Crystal; Symmetry; Functional; Remark; Estimated direct band gap with SOC [eV]
Br4 La3 O4 Sb1; No. 15; ML-r2SCAN; -; 3.79
Ba1 Cu2 Er1 S11 Sc5; No. 2; ML-GW (G0W0 from r2SCAN); 4f levels left out; 1.90
Cl2 S2 Th1; No. 12; ML-r2SCAN+rVV10; -; 2.30
Ga1 Pa1 S4; No. 69; ML-HSE06; -; 1.94
Ba2 C1 O2 S2; No. 139; ML-HSE06; -; 4.10
Cs3 S6 Sc2 Y1; No. 87; ML-r2SCAN+rVV10; -; 2.46
Ag2 Mg1 S1 Se3 Sn1; No. 1; ML-GW (G0W0 from HSE06); -; 1.72
C1 F14 Ge1 Y2; No. 160; ML-HSE06; -; 8.29
LaHS; P63/mmc; ML-HSE06; -; 3.24
H9 K7 Mg1 Po3; No. 15; ML-r2SCAN+rVV10; -; 2.24
Mg1 Se5 Sr2 Zr1; No. 36; ML-HSE06; -; 1.50
LiMo2AsS3; P-43m; ML-r2SCAN+rVV10; -; 1.06
Cl4 I2 Te1 Tl2; No. 87; ML-HSE06; -; 2.63
Fr1 Nb2 O7 Y1; No. 1; ML-r2SCAN; -; 3.05
Br4 Hg2 Te1 Tl2; No. 87; ML-r2SCAN+rVV10; -; 2.13
NaTaTeO6; R3; ML-HSE06; -; 4.37